Calculated results with some random noise added

crystal; symmetry; case; theory; remark; result
m-HfO2; -; Ba_Hf-Ba_Hf; approximate HSE06; -; binding energy for Ba_Hf′′ + Ba_Hf′′ -> (Ba_Hf-Ba_Hf)′′′′ (positive means attraction) 0.49 eV
α-quartz SiO2; P3221; B on Si's site next to C on O's site; approximate HSE06; -; binding energy for B_Si′ + C_O•• -> (B_Si-C_O)• (positive means attraction) 5.33 eV
β-Ga2O3; C2/m, No. 12; Ge_Ga-O_i; approximate HSE06; -; binding energy for Ge_Ga• + O_i• -> (Ge_Ga-O_i)•• (positive means attraction) -0.8 eV
wurtzite ZnO; P6_3mc, No. 186; In_Zn-Sn_Zn; approximate HSE06; -; binding energy for Fermi level at the valence band maximum (positive means attraction) -0.72 eV
c-Si; -; Sn_Si-Li_i; approximate HSE06; -; binding energy for neutral defects (positive means attraction) 0.51 eV
2H-WS2; -; Cl_S-V_S; approximate HSE06; -; binding energy for Cl_S× + V_S′ -> (Cl_S-V_S)′ (positive means attraction) 0.26 eV
alpha-Al2O3; R-3c; C on O's site next to interstitial Cu; approximate HSE06; "C_O–Cu_i(+7) may not be converged; the host may rearrange around C_O–Cu_i(+7); C_O(+4) may not be converged; a level of C_O–Cu_i may be missing"; binding energy for C_O•••• + Cu_i••• -> (C_O-Cu_i)••••••• (positive means attraction) -1.43 eV
monoclinic ZrO2; -; F_O-Y_Zr; approximate HSE06; -; binding energy for Fermi level in the middle of the gap (positive means attraction) 0.77 eV
C; Fd-3m, No. 227; As_C-P_C; approximate HSE06; "As_C–P_C(0) has rearranged away from the named sites; the host may rearrange around As_C–P_C(0)"; binding energy for As_C× + P_C× -> (As_C-P_C)× (positive means attraction) 1.75 eV
ordered Hf0.5Zr0.5O2; Pc, No. 7; Ta_Hf-V_O, ordered arrangement of the alloy atoms; approximate HSE06; "some electrons of Ta_Hf–v_O(-5) may be the host's own; Ta_Hf–v_O(-5) may not be converged; some electrons of Ta_Hf(-4) may be the host's own"; binding energy for Fermi level at the conduction band minimum (positive means attraction) 0.39 eV
4H-SiC; P6_3mc, No. 186; V_Si-H_i; approximate HSE06; "v_Si–H_i can rearrange into a lower defect; v_Si can rearrange into a lower defect"; binding energy for V_Si′ + H_i• -> (V_Si-H_i)× (positive means attraction) 3.87 eV
alpha-GaN; -; Li_Ga-O_N; approximate HSE06; -; binding energy for Li_Ga× + O_N• -> (Li_Ga-O_N)• (positive means attraction) 1.12 eV
wurtzite AlN; P63mc; C on N's site next to O on N's site; approximate HSE06; -; binding energy for C_N× + O_N• -> (C_N-O_N)• (positive means attraction) -0.33 eV
beta-Si3N4; -; O_N-Si_N; approximate HSE06; "some electrons of O_N–Si_N(-4) may be the host's own; O_N–Si_N(-4) may not be converged; the host may rearrange around O_N(-3); some electrons of O_N(-3) may be the host's own"; binding energy for O_N′′′ + Si_N′ -> (O_N-Si_N)′′′′ (positive means attraction) 0.2 eV
diamond-cubic Ge; Fd-3m, No. 227; P_Ge-Si_Ge; approximate HSE06; -; binding energy for Fermi level at the valence band maximum (positive means attraction) -0.26 eV